A fitted model's guesses for known or invented materials.

ML-r²SCAN+U run on Al1 B1 Ge3 Mn4 O14 (No. 15) finished: bulk modulus = 151 GPa